Estimated by a model fitted to DFT

film of face-centered cubic Ag (111) on trigonal Ag$_{2}$BaS$_{2}$ (0001) by surrogate r²SCAN+rVV10 (remark: this method failed a lab check: work of separation) => work of separation per unit area 1.14 J m-2
film of L12 ThRh$_{3}$ (100) on cubic TiN (100) by surrogate r²SCAN+rVV10 => work of separation per unit area 3.81 J m-2
film of hexagonal TaSi$_{2}$ (0001) on B2 VTc (110) by surrogate r²SCAN+rVV10 => work of separation per unit area 5.14 J m-2
film of monoclinic Ni$_{5}$Ge$_{3}$ (110) on tetragonal BaTe$_{2}$ (112) by surrogate r²SCAN+rVV10 (remark: this method failed a lab check: work of separation) => work of separation per unit area 1.52 J m-2
film of tetragonal NbAs (001) on trigonal GeO$_{2}$ (10-10) by surrogate r²SCAN+rVV10 (remark: this method failed a lab check: work of separation) => work of separation per unit area 3.76 J m-2
film of cubic CsAu (110) on tetragonal La$_{2}$O$_{2}$Te (103) by surrogate r²SCAN+rVV10 => work of separation per unit area 0.56 J m-2
Cu (001) on La$_{2}$O$_{3}$ (0001) (A-type sesquioxide structure) by surrogate r²SCAN+rVV10 (remark: this method failed a lab check: a work of adhesion's change between two substrates) => interface separation energy 0.98 J m-2
film of hexagonal WC (10-10) on hcp Lu (0001) by surrogate r²SCAN+rVV10 => work of separation per unit area 4.6 J m-2
film of rhombohedral Pd$_{20}$Te$_{7}$ (11-20) on tetragonal Ta$_{2}$Ni (211) by surrogate r²SCAN+rVV10 => work of separation per unit area 4.16 J m-2
film of cubic Sr$_{3}$SnO (110) on trigonal AgScSe$_{2}$ (10-12) by surrogate r²SCAN+rVV10 (remark: this method failed a lab check: work of separation) => work of separation per unit area 0.86 J m-2
film of trigonal PtSe$_{2}$ (0001) on scheelite-type CaZnF$_{4}$ (112) by surrogate r²SCAN+rVV10 (remark: this method failed a lab check: work of separation) => work of separation per unit area 0.36 J m-2
film of orthorhombic BaCeO$_{3}$ (010) on hexagonal PrBr$_{3}$ (11-20) by surrogate r²SCAN+rVV10 => work of separation per unit area 0.36 J m-2
film of bcc Mo (110) on cubic KZnF$_{3}$ (110) by surrogate r²SCAN+rVV10 (remark: this method failed a lab check: work of separation) => work of separation per unit area 1.3 J m-2
film of hexagonal SrCuAs (10-10) on PbFCl-type BaHCl (101) by surrogate r²SCAN+rVV10 => work of separation per unit area 1.1 J m-2
I4/mmm Pt2Si(112) on Pm-3m LaSn3(100) by surrogate r²SCAN+rVV10 => work of separation per unit area 2.46 J m-2
film of cubic Fe (110) on tetragonal Sr$_{4}$P$_{2}$O (001) by surrogate r²SCAN+rVV10 (remark: this method failed a lab check: work of separation) => work of separation per unit area 1.35 J m-2
film of cubic BaMoO$_{3}$ (110) on cubic CdS (110) by surrogate r²SCAN+rVV10 (remark: this method failed a lab check: work of separation) => work of separation per unit area 1.33 J m-2
P63/mmc SrCuAs(0001) on R-3m Bi2Te2Se(0001) by surrogate r²SCAN+rVV10 => work of separation per unit area 0.82 J m-2
R-3m B13C2(0001) on P63/mmc C(0001) by surrogate r²SCAN+rVV10 => work of separation per unit area 0.87 J m-2
film of orthorhombic BaZnOS (011) on rhombohedral NaYS$_{2}$ (0001) by surrogate r²SCAN+rVV10 => work of separation per unit area 1.08 J m-2
film of tetragonal PdHg (110) on hexagonal V$_{2}$AlC (0001) by surrogate r²SCAN+rVV10 => work of separation per unit area 3.41 J m-2
film of hexagonal Pt$_{2}$B (0001) on cubic TiN (100) by surrogate r²SCAN+rVV10 => work of separation per unit area 2.22 J m-2
film of cubic TiN (100) on chalcopyrite AgGaTe$_{2}$ (110) by surrogate r²SCAN+rVV10 (remark: this method failed a lab check: work of separation) => work of separation per unit area 0.71 J m-2
film of cubic HfW$_{2}$ (100) on tetragonal ZrAl$_{3}$ (001) by surrogate r²SCAN+rVV10 => work of separation per unit area 4.15 J m-2
film of cubic InAs (110) on hexagonal AgCoO$_{2}$ (10-10) by surrogate r²SCAN+rVV10 => work of separation per unit area 0.8 J m-2
film of rhombohedral PtTe (0001) on cubic ScAl$_{3}$ (111) by surrogate r²SCAN+rVV10 => work of separation per unit area 1.18 J m-2
Al (001) on Y-terminated YB$_{2}$ (11−21) (aluminium diboride structure) by surrogate r²SCAN+rVV10 (remark: this method has passed no lab check, and failed one on pairs that react) => interface separation energy 2 J m-2
film of cubic InAs (110) on trigonal HfS$_{2}$ (0001) by surrogate r²SCAN+rVV10 => work of separation per unit area 0.22 J m-2
Cmcm Pd3S(001) on Pm-3m CoGa(110) by surrogate r²SCAN+rVV10 => work of separation per unit area 2.36 J m-2
film of layered LiNbO$_{2}$ (0001) on rhombohedral B$_{6}$P (01-12) by surrogate r²SCAN+rVV10 => work of separation per unit area 0.85 J m-2
Al (001) on Ti$_{2}$N (111) (anti-rutile structure) by surrogate r²SCAN+rVV10 (remark: this method has passed no lab check, and failed one on pairs that react) => interface separation energy 2.83 J m-2
Pnma Cr3C2(001) on P3121 BaZnO2(01-12) by surrogate r²SCAN+rVV10 (remark: this method failed a lab check: work of separation) => work of separation per unit area 2.06 J m-2